Predictions of a model fitted to DFT for possibly hypothetical materials.

compound  symmetry  theory  reflectivity for light of wavelength 550 nm [%]
La2NiAs  R3m  ML-DFT (r2SCAN)  42
tetragonal LaCa$_{4}$Au$_{5}$  P4/mmm  ML-DFT (r2SCAN)  51